Estimates from a network trained on simulations for materials that may not exist:

ML-r2SCAN+rVV10 gives the monolayer hafnium diselenide/titanium diselenide interface a work per unit area to rigidly separate the interface of 0.25 J/m².
ML-r2SCAN gives the (101̄0) surface of hexagonal Cd₂BeTe₃ [No. 169] (from the bulk band edges) an ionisation energy of 5.41 eV.
ML-r2SCAN gives amorphous FeTiBiB (atomic ratio Fe:Ti:Bi:B = 58:12:10:20) (remark: a learned potential made the glass) a formation energy per atom (E_form) of 0.06 eV/atom.
ML-r2SCAN predicts that Al3Fe7NiPd [P3m1] has a G of 63 GPa.
ML-HSE06 gives the (011) surface of orthorhombic Na₂ZnRhF₇ [No. 74] (from the bulk band edges) an ionisation energy of 7.19 eV.
ML-r2SCAN predicts that CoRe on amorphous HfO2 (remark: a learned potential made the glass; this method failed a lab check) has an effective work function of the metal on the dielectric of 4.28 eV.
ML-r2SCAN gives tetragonal LiIrGe₄ [No. 140] a Drude plasma frequency calculated with r2SCAN of 2.46 eV.
ML-r2SCAN+rVV10 with HSE06 band edges predicts that a Fm3̄m lead selenide (100)/C2/m arsenic telluride (001) stack has a valence band step from As₂Te₃ to PbSe of 0.25 eV.
ML-r2SCAN gives orthorhombic La₂Zn₅Al [No. 63] a G of 35.8 GPa.
ML-r2SCAN gives the (100) surface of tetragonal barium zirconate [No. 140] an E_surf of 1.29 J/m².
ML-r2SCAN predicts that a neutral missing Ge atom in tetragonal Ni₄Be₃Ge [No. 123] (Ge-rich regime) has an energy of formation of 1.35 eV.
ML-r2SCAN predicts that the (010) surface of orthorhombic Cu₃Mg₄Zn₄ [No. 72] has an E_surf of 1.01 J/m².